Estimated by a model fitted to DFT

Crystal & Theory & Remark & Separation work [J m-2] \\
\hline
P-3m1 Ta2C(10-10) on P212121 BaGeO3(001) & ML-r2SCAN+rVV10 & this method failed a lab check: work of separation & 1.46 \\
YbPd(110) covered by monoclinic molybdenum dioxide (100) & ML-r2SCAN+rVV10 & - & 1.91 \\